The following values are all machine-learning estimates of the named functional's results, rather than calculations or measurements. Some random noise has been added.

Going by ML-predicted r²SCAN+rVV10, the impurity-modified work of separation for Cu(111) in contact with baddeleyite-type HfO₂(1̄11) across an interface containing B at an areal density of 11.5 nm^-2 (remark: this method failed a lab check: a work of adhesion's change between two substrates) should be 1.32 J m-2.
The Eb for neutral pair from neutral constituents (> 0 is attractive) that ML-predicted hybrid DFT (HSE06) assigns to Ru in an interstitial position adjacent to S substituting for O in o-HfO2 (Pca2_1) is 0.8 eV.
In the ML-predicted hybrid DFT (HSE06) description of interstitial Ru paired with interstitial Cu (Ru_i–Cu_i) in α-quartz germanium oxide, the binding energy (positive if they attract) (between neutral defects) is 0.5 eV.
The incremental binding energy (separate cluster and interstitial minus the combined complex, all neutral) that ML-predicted hybrid DFT (HSE06) assigns to Ru at an interstitial site bound to the AsV cluster in Si-I is about 4.0 eV.
The ML-predicted DFT (r2SCAN) number for the segregation energy (best interface site versus semiconductor bulk, negative values favour pile-up) of an interstitial C atom at the buried interface of Hf-covered Ge(100) (remark: an idealized interface) is about -3.9 eV.
When a palladium–silicon defect pair (Pdᵢ–Si_{La}) in rhombohedral lanthanum aluminium oxide (R3̄c) is treated with ML-predicted hybrid DFT (HSE06), the binding energy of the complex (neutral defects, energy cost of separating the pair) is about 4.47 eV.
When an interface holding B at a dose of 1.2e15 cm^-2 between Ir(111) and Ta₂C(0001) (remark: not checked against measurements) is treated with ML-predicted DFT (r2SCAN), the separation energy per unit area (after relaxation, impurity kept on the side that minimizes the energy) is 4.8 J m-2.
